{"formula": "monoclinic Sr8Ta3In6As4Ir4", "sg": "Pm", "xc": "ML-r2SCAN", "predicted E_gap [eV]": 0.00}